Approximate values from a learned model (not first-principles results).

ML-r2SCAN+rVV10 run on Cu3Au(111) on LiAlO2(100) (γ-LiAlO2 structure) (remark: this method failed a lab check) finished: separation work = 0.5 J/m^2
ML-DFT-r2SCAN run on cubic FeRh2S4 [Fd-3m, no. 227] (remark: without LO-TO splitting) finished: ω_max(Γ) = 373 cm⁻¹
ML-DFT-r2SCAN run on cubic Rh2HfAl [Fm-3m, no. 225] finished: shear modulus = 44 GPa
ML-r2SCAN+rVV10 run on RuAl (110) in contact with tugarinovite-type WO2 (111) (remark: this method failed a lab check) finished: separation work = 2.2 J/m^2
ML-DFT-PBEsol run on trigonal Y4Zr18C7N5 [P-3m1, no. 164] finished: formation energy per atom = -1.0 eV atom⁻¹
ML-DFT-r2SCAN run on cubic MoCr4Ga [F-43m, no. 216] finished: ħω_p = 4.4 eV
ML-r2SCAN+rVV10 run on V (110) in contact with Mo-terminated cubic perovskite-type SrMoO3 (001) (remark: this method failed a lab check) finished: separation work = 3.8 J/m^2
ML-r2SCAN+rVV10 run on Pca21 Bi2MoO6(100) on P-4m2 Ga2AsP(001) [zincblende (100)], fit 4 (remark: this method failed a lab check) finished: ideal work of separation (W_sep) = 1.0 J/m^2
ML-DFT-HSE06 run on Al0.59Ga0.3Sc0.11O1.5 glass (remark: a learned potential made the glass) finished: predicted band gap Eg including band-tail states = 4.9 eV
ML-DFT-HSE06 run on trigonal Ba3ZnSb2O9 [P-3m1, no. 164] finished: predicted electronic band gap = 1.7 eV
ML-DFT-r2SCAN run on Ba2TiIn5Ge2 [P4mm], (001) surface finished: E_vac − EF = 2.2 eV
ML-DFT-PBEsol run on La7Pt4Sn2 [I4cm] finished: bulk elastic modulus = 64 GPa
ML-r2SCAN with hybrid band edges run on amorphous Hf0.9Sn0.1O2 on 3C-SiC (remark: a learned potential made the glass; this method failed a lab check) finished: conduction band offset (insulator minus the semiconductor) = 1.9 eV
ML-DFT-HSE06 run on monoclinic B3H17C9SN(001) surface [Cm, no. 8], from the bulk band edges finished: ionization potential = 5.5 eV
ML-r2SCAN with HSE06 band edges run on monoclinic La2Eu6SeS3O24 [C2/c, no. 15], zirconium on the lanthanum site, in the growth that favours it most (remark: further charges may be stable) finished: defect formation energy at mid-gap = 1.4 eV
ML-r2SCAN+rVV10 run on Sr2TiO4 (001) (I4/mmm) on top of Na3As (0001) (P63/mmc) (remark: this method failed a lab check) finished: ideal work of separation (W_sep) = 0.6 J/m^2
ML-DFT-r2SCAN run on MgTaIr2 [I4/mmm] finished: bulk elastic modulus = 235 GPa
ML-DFT-r2SCAN run on monoclinic BaSmNb2O8 [C2/m, no. 12] (remark: 4f levels left out) finished: predicted electronic band gap = 0.1 eV
ML-DFT-PBEsol run on monoclinic Sr2CdRuO6(001) surface [C2/m, no. 12] finished: specific surface energy = 0.9 J/m^2
ML-DFT-r2SCAN run on Si0.66Sr0.27Ta0.07OxNy glass (N/(N+O) = 0.33) (remark: a learned potential made the glass) finished: predicted band gap Eg including band-tail states = 3.0 eV
ML-r2SCAN+rVV10 run on CaPtO3 (010) (Cmcm) on top of LiO (10-12) (P63/mmc) (remark: this method failed a lab check) finished: ideal work of separation (W_sep) = 2.3 J/m^2
ML-DFT-r2SCAN run on monoclinic Na5GeAs3 [P21/c, no. 14], temperature: 300 finished: lattice contribution to the thermal conductivity at 300 K (directional average, single isotope per element, r2SCAN + BTE) = 0.7 W/(m·K)
ML-DFT-r2SCAN run on Y3CuCaS7 [P63] (remark: without LO-TO splitting) finished: ω_max(Γ) = 372 cm⁻¹
ML-HSE06+SOC run on junction between In0.125Al0.4375Ga0.4375Sb and Al0.4375In0.5625As on GaSb(001) (remark: this method failed a lab check) finished: VBO (first layer − the second layer) = 0.6 eV